Hf3Nb3GeSi2 (P-62m, no. 189) by ML-r2SCAN => daylight through a 10 nm film 20 %
Zr4InAsN2 (P-6m2, no. 187) by ML-r2SCAN => daylight through a 10 nm film 22 %
Au-Sn compound Au3Sn (P63/mmc, no. 194) by ML-r2SCAN => daylight through a 10 nm film 20 %
Mg-Pt-Ga compound MgPt9Ga2 (P4/mmm, no. 123) by ML-r2SCAN => daylight through a 10 nm film 11 %
Nb-Ru-Al compound Nb12RuAl3 (Pmmm, no. 47) by ML-r2SCAN => daylight through a 10 nm film 15 %
Dy2PdZn16 (R3m) by ML-r2SCAN => daylight through a 10 nm film 21 %
Pd-Mg compound PdMg (C2/m, no. 12) by ML-r2SCAN => daylight through a 10 nm film 42 %
Sr2Pd4BiSb3 (strontium palladium bismuth antimonide) (P-4m2, no. 115) by ML-r2SCAN => daylight through a 10 nm film 55 %
Sc-Pt-Ta-Al compound Sc2Pt2TaAl3 (Cm, no. 8) by ML-r2SCAN => daylight through a 10 nm film 23 %
CaYInCu4Ag (P4/nmm, no. 129) by ML-r2SCAN => daylight through a 10 nm film 41 %
CrYB12 (chromium yttrium boride) (Pm, no. 6) by ML-r2SCAN => daylight through a 10 nm film 42 %
AgTiS2 (P63/mmc) by ML-r2SCAN => daylight through a 10 nm film 58 %
Sr-Yb-In compound SrYbIn (P21/m, no. 11) by ML-r2SCAN => daylight through a 10 nm film 32 %
La-Co-Sn compound La6CoSn2 (Fm-3m, no. 225) by ML-r2SCAN => daylight through a 10 nm film 26 %
Y6As2PS3 (C2/m, no. 12) by ML-r²SCAN+rVV10 => daylight through a 10 nm film 82 %
Pd-Ni-Ir compound Pd3Ni2Ir3 (Immm, no. 71) by ML-r2SCAN => daylight through a 10 nm film 13 %
Sc-In-Co-Pd compound Sc10In2Co8Pd15 (Cm, no. 8) by ML-r2SCAN => daylight through a 10 nm film 24 %
La2Sn4CuAs3 (lanthanum tin copper arsenide) (P-4m2, no. 115) by ML-r2SCAN => daylight through a 10 nm film 22 %
Nd-Cu-Ga compound NdCuGa3 (I4mm, no. 107) by ML-r2SCAN => daylight through a 10 nm film 17 %
Mg-Zr-Al-Os compound Mg15Zr8Al5Os4 (C2/m, no. 12) by ML-r2SCAN => daylight through a 10 nm film 21 %
ScIr4Ga (F-43m) by ML-r2SCAN => daylight through a 10 nm film 10 %
Nb-Au-Ga compound Nb4Au5Ga (P3, no. 143) by ML-r2SCAN => daylight through a 10 nm film 21 %
Rh-Sn compound Rh3Sn (I4/mmm, no. 139) by ML-r2SCAN => daylight through a 10 nm film 13 %
Cu2SnSeS2 (Imm2, no. 44) by ML-r2SCAN => daylight through a 10 nm film 56 %
La-Mg-Pd-Cu compound La2MgPd3Cu4 (P-4m2, no. 115) by ML-r2SCAN => daylight through a 10 nm film 33 %
Pt-Pd-Cu compound Pt2PdCu9 (P4/mmm, no. 123) by ML-r2SCAN => daylight through a 10 nm film 27 %
Zn2In2CoRu (P21) by ML-r2SCAN => daylight through a 10 nm film 24 %
Ca-Pt-Ga compound Ca3Pt2Ga9 (Immm, no. 71) by ML-r2SCAN => daylight through a 10 nm film 19 %
Mg-Rh-Cu compound MgRhCu (Imma, no. 74) by ML-r2SCAN => daylight through a 10 nm film 25 %
Mg20Fe12IrPt4Rh3 (Pm, no. 6) by ML-r2SCAN => daylight through a 10 nm film 26 %
Ca-Y-Nb-Ir compound CaYNbIr2 (I-4m2, no. 119) by ML-r2SCAN => daylight through a 10 nm film 31 %
Zr6In2PN (Pm-3m, no. 221) by ML-r²SCAN+rVV10 => daylight through a 10 nm film 19 %